Estimated by a model fitted to DFT

## rutile O₂Ti, bromine–cobalt defect pair (Br(O)–Coᵢ)
ML-HSE06 hybrid DFT results
Eb (Fermi level at the host's own trapped hole's level, positive if bound): -0.28 eV

## zinc-blende GaP in F-43m, S on P's site next to Sn on Ga's site
ML-HSE06 hybrid DFT results
Eb (neutral pair from neutral constituents, positive if bound): 0.32 eV

## m-HfO₂, lutetium–magnesium defect pair (Lu(Hf)–Mg(Hf))
ML-predicted HSE06 hybrid DFT results
Eb (Fermi level at the host's own trapped hole's level, positive if bound): 0.64 eV

## β-Ga₂O₃, nitrogen–tantalum defect pair (N(O)–Ta(Ga))
ML-estimated HSE06 hybrid DFT results
Eb (N(O)′ + Ta(Ga)•• → (N(O)-Ta(Ga))•, positive if bound): 1.27 eV

## Si, indium–palladium defect pair (In(Si)–Pd(Si))
estimated HSE06 hybrid DFT results
Eb (In(Si)′ + Pd(Si)× → (In(Si)-Pd(Si))′, positive if bound): 0.59 eV

## m-O₂Zr, selenium–oxygen defect pair (Se(O)–Oᵢ)
ML-estimated HSE06 hybrid DFT results
Eb (neutral pair from neutral constituents, positive if bound): 1.05 eV

## zinc-blende Si₀.₅Ge₀.₅ in #216, bismuth–chromium defect pair (Bi(Si)–Cr(Ge)), atomically ordered alloy
ML-HSE06 hybrid DFT results
Eb (Bi(Si)′ + Cr(Ge)× → (Bi(Si)-Cr(Ge))′, positive if bound): 0.62 eV

## 2H-MoS₂, iron–manganese defect pair (Fe(Mo)–Mnᵢ)
surrogate HSE06 hybrid DFT results
Eb (Fe(Mo)× + Mnᵢ× → (Fe(Mo)-Mnᵢ)×, positive if bound): 0.15 eV

## alpha-quartz GeO₂, potassium–titanium defect pair (K(Ge)–Ti(Ge))
estimated HSE06 hybrid DFT results
Eb (neutral pair from neutral constituents, positive if bound): 0.89 eV

## 2H-Se₂W, tellurium–zinc defect pair (Te(Se)–Zn(W))
ML-predicted HSE06 hybrid DFT results
Eb (Te(Se)× + Zn(W)× → (Te(Se)-Zn(W))×, positive if bound): 0.41 eV

## c-BN, gallium–rhenium defect pair (Ga(B)–Re(B))
surrogate HSE06 hybrid DFT results
Eb (Ga(B)× + Re(B)′ → (Ga(B)-Re(B))′, positive if bound): 0.53 eV

## zinc-blende AlAs in F-43m, N on As's site next to interstitial As
estimated HSE06 hybrid DFT results
Eb (neutral pair from neutral constituents, positive if bound): 1.02 eV

## C in #227, zinc–copper defect pair (Zn(C)–Cuᵢ)
ML-HSE06 hybrid DFT results
Eb (EF at midgap, positive if bound): 3.59 eV

## HfZrO4 in Pc, Be on Hf's site next to Si on Zr's site, an ordered alloy
ML-estimated HSE06 hybrid DFT results
Eb (Be(Hf)× + Si(Zr)• → (Be(Hf)-Si(Zr))•, positive if bound): 1.21 eV

## hafnon (HfO₄Si), indium–sodium defect pair (In(Hf)–Na(Hf))
surrogate HSE06 hybrid DFT results
Eb (In(Hf)′ + Na(Hf)′′ → (In(Hf)-Na(Hf))′′′, positive if bound): -0.41 eV

## beta-N₄Si₃, beryllium–germanium defect pair (Be(Si)–Ge(Si))
ML-estimated HSE06 hybrid DFT results
Eb (neutral pair from neutral constituents, positive if bound): 0.15 eV

## GaInO₄Zn in #10, potassium–silicon defect pair (K(Ga)–Si(Ga)), atomically ordered alloy
ML-predicted HSE06 hybrid DFT results
Eb (EF at the VBM, positive if bound): 0.15 eV

## antiferrodistortive O₃SrTi, gallium–beryllium defect pair (Ga(Sr)–Beᵢ)
ML-predicted HSE06 hybrid DFT results
Eb (neutral pair from neutral constituents, positive if bound): 0.88 eV

## zinc-blende AsB, phosphorus–silicon defect pair (P(B)–Si(As))
surrogate HSE06 hybrid DFT results
Eb (EF at the VBM, positive if bound): 1.43 eV

## alpha-OSn, aluminum–zirconium defect pair (Al(Sn)–Zr(Sn))
surrogate HSE06 hybrid DFT results
Eb (Al(Sn)′ + Zr(Sn)× → (Al(Sn)-Zr(Sn))′, positive if bound): 0.04 eV

## hexagonal La₂O₃, hydrogen–sodium defect pair (Hᵢ–Naᵢ)
surrogate HSE06 hybrid DFT results
Eb (Hᵢ• + Naᵢ• → (Hᵢ-Naᵢ)••, positive if bound): 0.05 eV

## CdTe, molybdenum–tantalum defect pair (Mo(Cd)–Ta(Cd))
estimated HSE06 hybrid DFT results
Eb (neutral pair from neutral constituents, positive if bound): 0.13 eV

## alpha-Al₂O₃ in #167, yttrium–nickel defect pair (Y(Al)–Niᵢ)
ML-estimated HSE06 hybrid DFT results
Eb (Y(Al)× + Niᵢ••• → (Y(Al)-Niᵢ)•••, positive if bound): 0.31 eV

## GaN, arsenic–silicon defect pair (As(N)–Si(N))
ML-estimated HSE06 hybrid DFT results
Eb (EF at the CBM, positive if bound): 0.11 eV

## OZn, vacancy–iron defect pair (v(Zn)–Feᵢ)
ML-predicted HSE06 hybrid DFT results
Eb (v(Zn)′ + Feᵢ•• → (v(Zn)-Feᵢ)•, positive if bound): 4.1 eV

## cubic Y2O3 in Ia-3, In on Y's site next to interstitial Cu
ML-estimated HSE06 hybrid DFT results
Eb (EF at midgap, positive if bound): 0.3 eV

## MgO, calcium–sodium defect pair (Ca(Mg)–Naᵢ)
ML-predicted HSE06 hybrid DFT results
Eb (Ca(Mg)× + Naᵢ• → (Ca(Mg)-Naᵢ)•, positive if bound): -0.01 eV

## rhombohedral AlLaO₃, hafnium–manganese defect pair (Hf(La)–Mnᵢ)
ML-estimated HSE06 hybrid DFT results
Eb (Hf(La)× + Mnᵢ′ → (Hf(La)-Mnᵢ)′, positive if bound): 0.88 eV

## cubic O₃Sc₂, chlorine–copper defect pair (Clᵢ–Cuᵢ)
estimated HSE06 hybrid DFT results
Eb (Clᵢ′ + Cuᵢ′ → (Clᵢ-Cuᵢ)′′, positive if bound): 0.44 eV

## 2H-S₂W, titanium–oxygen defect pair (Ti(W)–Oᵢ)
ML-HSE06 hybrid DFT results
Eb (neutral pair from neutral constituents, positive if bound): 0.68 eV

## 3C-CSi, aluminum–iodine defect pair (Al(Si)–I(Si))
ML-HSE06 hybrid DFT results
Eb (Al(Si)′ + I(Si)•• → (Al(Si)-I(Si))•, positive if bound): 0.96 eV

## α-quartz SiO2 in P3221, C on O's site next to Li on Si's site
ML-predicted HSE06 hybrid DFT results
Eb (EF at midgap, positive if bound): 4.55 eV